Estimates, from a fitted model

Columns: ML-estimated band gap [electronvolts]; ML-estimated formation enthalpy [eV/atom]; ML-estimated shear modulus [GPa]; ML-estimated bulk modulus B [gigapascals]; ML-estimated coefficient of thermal conductivity [W/(m K)]
HNbN2: 2.17, -0.66, 73, 141, 8.0
Ho0.95Er0.05H3: 2.45, -0.64, 54, 86, 4.9
Cu0.25Zn0.75I2: 3.37, -0.65, 8, 16.7, 1.1
Ba0.95Pb0.05Y2NiO5: 2.26, -3.08, 71, 133, 2.6
Ni0.81Fe0.19O: 3.51, -1.31, 80, 187, 13
Ga6Fe4O15: 2.42, -2.02, 80, 202, 7.9
LaS0.75Te0.25F: 2.34, -3.32, 43, 84, 2.3
BaHg0.97Zn0.03GeSe4: 2.44, -0.94, 16, 30.1, 0.55
Cs1.9Rb0.1HgPdCl6: 2.20, -1.40, 10, 22.0, 0.56
Zr2Li4S12Ge3: 2.33, -1.18, 21, 36.4, 1.5
PbCs4Se3: 2.32, -1.16, 5.9, 13.5, 0.50
Na0.1K0.9Ag2PS4: 2.91, -0.59, 15, 41.8, 0.48
ZnTePb2O6: 3.11, -1.36, 45, 128, 1.6
Sr3B2N4: 3.49, -1.22, 30, 72, 3.3
LaInS3 (Pna21): 1.76, -1.60, 29, 71, 1.1
CsSn0.9Ge0.1Br3: 1.81, -1.35, 8, 17.2, 0.47
CrBr: 1.96, -0.68, 12, 25.5, 2.1
GaLaTeO6: 4.56, -2.34, 59, 137, 5.3
La3Li3H4O8: 5.23, -2.50, 39, 73, 2.2
V2S2O9: 2.49, -1.91, 44, 43.8, 5.0
Br4S: 2.40, -0.13, 4.8, 8.6, 1.0
GaAgSn3Se8: 1.42, -0.46, 16, 32.7, 0.68
ReS0.99Te0.01Se: 1.35, -0.56, 58, 99, 13
GeAs2O5: 4.35, -1.57, 19, 22.5, 3.0
O4W: 2.79, -1.57, 22, 30.2, 4.0
In6SbAs5: 0.23, -0.26, 27, 57, 7.7
Ag2CaSe4Sn: 1.29, -0.74, 13, 38.8, 0.46
BiOBr0.98I0.02 (P4/nmm, #129): 2.61, -1.18, 23, 42.4, 1.0
P2Te2.7S0.3: 1.24, 0.02, 14, 23.7, 1.2
B1.8N0.2PO7H3: 6.39, -1.96, 24, 29.7, 2.7
Be0.12Zn0.88O (P63mc, #186): 3.63, -1.95, 51, 149, 12
CsCo0.4Hg0.6Br3: 2.36, -1.28, 8, 19.4, 0.36